Machine-learning estimates, not calculations

| Formula | System | Functional | Binding energy E_b for Fermi energy at the valence band edge (positive = bound) [eV] |
|---|---|---|---|
| InP | pair made of lutetium on the indium site and titanium on the indium site | surrogate HSE06 hybrid DFT | 0.04 |